Approximate values: calculated results with some random noise added.

Applied to the NiBi2/AlGaAs2(110) contact (remark: this method failed its lab check), approximate r2SCAN with HSE06 band edges gives the barrier height ΦBp as 0.80 eV.
The approximate r2SCAN meta-GGA data give the pair binding energy (Si_C^0 + H_i^+ ⇌ (Si_C-H_i)^+, energy released on pairing) for the complex formed by a H interstitial and a substitutional Si dopant in diamond (C) as 0.65 eV.
For monolayer GaSe on Mg(0001), the Wad (unrelaxed) expected from approximate r2SCAN+rVV10 is about 0.52 J/m2.
The value we adopt for the approximate r2SCAN meta-GGA highest transition-state energy among solute hops of vacancy-mediated Nb diffusion on the Ge sublattice in rutile GeO2 (-3 charge state) is 3.21 eV.
Estimated upper bound for the barrier height of long-range 3-D migration for migration of the P interstitial in zircon-type HfSiO4 (+5 charge state) (remark: r2SCAN's barrier changed by -0.31 eV from the smaller supercell to the larger, so it may not be converged in the cell's size; In r2SCAN a form with the displaced host atom further from the guest, or the host further rearranged, lies up to 0.6 eV below the lowest compact form) (approximate r2SCAN meta-GGA): about 2.14 eV.
